Estimates, from a fitted model

Near room temperature, the ML-estimated refraction index of KEuMn2O6 is 3.08.
Near room temperature, the ML-estimated refraction index of La0.9Y1.1Zr2O7 is 2.09.